Machine-learned estimates follow: all values approximate what the named method would give, and none is a calculation or measurement. Some random noise has been added.

Estimated r2SCAN | Ga substituting for Si placed at the Rh2Si-on-Si(111) interface (remark: an idealized interface) | best-site segregation energy | -0.5 eV
When Te on the Ge sublattice at an interface site in the YPd3/Ge(001) stack (remark: an idealized interface) is treated with estimated r2SCAN, the dopant segregation energy (positive if the dopant prefers the semiconductor interior to every interface site) is -1.7 eV.
Within the estimated r2SCAN approximation, the interfacial segregation energy for a single Sn atom replacing Si located at the Si(001)/Ti2Cu3 boundary (remark: an idealized interface) takes the value about -0.58 eV.
What does estimated r2SCAN give for the interface segregation energy (lowest-energy interface site minus semiconductor bulk site) of Pd2Si on Ge(111) with a single Si atom replacing Ge at the interface (remark: an idealized interface)? -0.48 eV.
Next is one B atom in an interstitial position at the interface of SiGe3(001) with an overlayer of amorphous Tm0.7Al0.3O0.91N0.39 (remark: an idealized interface; a learned potential made the glass), where estimated r2SCAN puts the segregation energy (negative when the best interface site is more stable than a site inside the semiconductor) at -3.1 eV.
The table lists the estimated r2SCAN energy of segregation (dopant at the optimal interface site minus dopant in the semiconductor) for the Mo3Ga (relaxed from COD 4003990)/Si(111) heterointerface hosting a single Sc interstitial (remark: an idealized interface) as -2.4 eV.
The estimated r2SCAN number for the interface segregation energy (lowest-energy interface site minus semiconductor bulk site) of one Zn atom in place of a host Si atom at an interface site in the CuGa2 (relaxed from COD 1524302)/Si(111) stack (remark: an idealized interface) is -0.8 eV.
In the estimated r2SCAN description of interstitial H in the interfacial region of Hf5Ge3 (Mn5Si3 type)/Si(111) (remark: an idealized interface), the segregation energy (best interface site versus semiconductor bulk, negative values favour pile-up) is about -1.6 eV.
What does estimated r2SCAN give for the solute segregation energy (energy with the dopant at its preferred interface site less that with it in the semiconductor) of the S-on-Si substitution at the plane of contact between Ba and SiGe(110) (remark: an idealized interface)? -3.4 eV.
